Machine-learning estimates, not calculations

Compound, Space group, Case, Method, Remark, (3-/-) level relative to the valence band maximum [eV]
Hf1 O2, "Pca21, No. 29", interstitial beryllium paired with interstitial potassium, surrogate HSE06 hybrid DFT, shallow levels aren't counted, 5.87